A fitted model's guesses for real and hypothetical materials (not calculations)

When SiBaOxNy glass (Si:Ba = 71:29, O:N = 39:61) is calculated with ML-r2SCAN+rVV10 (remark: a learned potential made the glass), the formation energy is -1.91 eV/atom.